A fitted model's guesses for materials that may not exist.

According to ML-r²SCAN+rVV10, the Rh(111)/PtSi(011) interface has a metal–substrate distance of 1.73 Å.
At the ML-r²SCAN+rVV10 level, Ta(110) on MoC(10−10) (tungsten carbide structure) shows a metal–substrate distance of 1.59 Å.
At the ML-r²SCAN+rVV10 level, the Ta(110)/BP(110) interface shows a metal–substrate distance of 1.89 Å.
According to ML-r²SCAN+rVV10, the Al3Sc(111)/B2O3(01−11) interface has a metal–substrate distance of 2.38 Å.
At the ML-r²SCAN+rVV10 level, the Cu3Au(111)/ThO2(110) interface shows a metal–substrate distance of 2.51 Å.
At the ML-r²SCAN+rVV10 level, Ta(110) on Mo-ended MoC(0001) (tungsten carbide structure) shows a metal–substrate distance of 2.37 Å.
At the ML-r²SCAN+rVV10 level, the Rh(001)/SrHfO3(001) interface shows a metal–substrate distance of 1.66 Å.
According to ML-r²SCAN+rVV10, the In(101)/YOF(0001) interface has a metal–substrate distance of 2.93 Å.
At the ML-r²SCAN+rVV10 level, the Ni(001)/NaF(110) interface shows a metal–substrate distance of 2.26 Å.
At the ML-r²SCAN+rVV10 level, Ti(0001) on MoB(112) (α-MoB structure) shows a metal–substrate distance of 1.64 Å.
According to ML-r²SCAN+rVV10, the RuAl(110)/N-terminated Ta2N(−12−11) interface has a metal–substrate distance of 1.43 Å.
At the ML-r²SCAN+rVV10 level, the Ag(001)/Ti-terminated CaTiO3(010) interface shows a metal–substrate distance of 2.24 Å.
According to ML-r²SCAN+rVV10, the Sb(0001)/N-terminated Ti3AlN(111) interface has a metal–substrate distance of 1.70 Å.
According to ML-r²SCAN+rVV10, the AgMg(110)/V2O5(001) interface has a metal–substrate distance of 1.14 Å.
According to ML-r²SCAN+rVV10, the Pt(001)/NaCl(001) interface has a metal–substrate distance of 2.64 Å.
According to ML-r²SCAN+rVV10, Ce(111) on MoSi2(001) (molybdenum disilicide structure) has a metal–substrate distance of 2.18 Å.
At the ML-r²SCAN+rVV10 level, Al3Sc(111) on Al-ended AlB2(0001) (aluminium diboride structure) shows a metal–substrate distance of 2.17 Å.
At the ML-r²SCAN+rVV10 level, the Pd(111)/tetragonal zirconia-structured HfO2(101) interface shows a metal–substrate distance of 1.93 Å.
According to ML-r²SCAN+rVV10, the CuPd(110)/Ti-terminated Ti2GaC(0001) interface has a metal–substrate distance of 2.21 Å.
According to ML-r²SCAN+rVV10, the Cu3Au(111)/Sn-terminated Ti2SnC(0001) interface has a metal–substrate distance of 2.40 Å.
According to ML-r²SCAN+rVV10, Ag(111) on TiN(001) (rock salt structure) has a metal–substrate distance of 2.73 Å.
At the ML-r²SCAN+rVV10 level, the Pd(001)/V-terminated SrVO3(001) interface shows a metal–substrate distance of 2.09 Å.
According to ML-r²SCAN+rVV10, the CuPd(110)/Sr-terminated SrHfO3(101) interface has a metal–substrate distance of 2.36 Å.
According to ML-r²SCAN+rVV10, the Pb(111)/MoN(0001) interface has a metal–substrate distance of 1.81 Å.